Estimates for ideal, clean interfaces

Formula; Method; Remark; Work of separation (WoS) [J/m²]
orthorhombic Ca₃GeO(121) with a cubic TiIr₃(110) overlayer; ML-predicted r2SCAN+rVV10; this method failed a lab check: work of separation; 2.6